Estimates, from a fitted model

compound | ML-estimated incompressibility [GPa]
Sb10Se3 is 43.2
MgH2SeO5 is 47.9
Hg4Al6S13 is 46.6
Bi2Tb4O9 is 96
TlGe2 is 53
Eu3Gd2Sn7 is 51
NaBGe3O8 is 80
Hg2Al6Te3S8 is 39.6
Ti6H4Ir6O23 is 179
P6/mmm TmFe6Sn6 is 114
Cd0.72Be0.28Te is 47.2
Li0.02Ba3.98SrF10 (I4/m, tetragonal) is 59
SeTa is 84
IOV3 is 70
Ta15H4C2O20 is 205
Rb2MgC2O6 is 49.8